Estimates from a network trained on simulations for known or invented materials (not simulated directly).

ML-GGA-PBEsol predicts that CuHf6N4 (space group P-3m1) has a K0 of 210 GPa.
ML-r2SCAN+rVV10 with HSE06 band edges gives trigonal Co2AlSi2(11-20)/rhombohedral Ba3As2O8(0001) (remark: this method failed a lab check) an electron Schottky barrier of 3.02 eV.
ML-r2SCAN+U predicts that In3BO6 (space group Pnma) (at 300 K) has a κ_lat without phonon-isotope scattering of 6.5 W m⁻¹ K⁻¹.
an ML model of the study of adsorption in HSE06+D4 (starting from r2SCAN+rVV10's structures) predicts that a (1 1 0) slab of Ag2MgGeS4 (space group I-4) has a ΔE_ads of O (HSE06-D4) of 1.39 eV.
ML-r2SCAN+rVV10 predicts that La4SbP2S (space group P2/m) has a K0 of 74 GPa.
ML-r2SCAN+rVV10 predicts that Ga4Se96 glass (at.%) (remark: a learned potential made the glass) has a Young's modulus of 12.3 GPa.
ML-r2SCAN+rVV10 gives monolayer PtSe2 on TiN(110) an energy per unit area to separate the interface into unrelaxed slabs of 1.72 J m-2.
ML-GGA-PBEsol gives a (2 0 1) slab of MnAu4In (space group P4/mmm) a work function Φ of 4.70 eV.
ML-r2SCAN meta-GGA predicts that the crystalline Ni3Ir/hafnium oxide interface, with 4.5 interfacial O atoms per nm² (remark: a learned potential made the glass; this method failed a lab check) has an eWF of 5.46 eV.
ML-r2SCAN+rVV10 with HSE06 band edges gives cubic erbium antimonide (100)/trigonal zirconium diselenide (0001) (remark: this method failed a lab check; 4f levels left out) an electron Schottky barrier of 0.14 eV.
ML-r2SCAN meta-GGA gives Rh in Ti at 650 K a free energy change per solute atom on segregation from the bulk to grain boundaries of -0.51 eV.
ML-r2SCAN meta-GGA gives amorphous Nb61Ti33Ta6 (remark: a learned potential made the glass; the modulus is about 15% above a fully relaxed glass's) a Young's modulus of 91 GPa.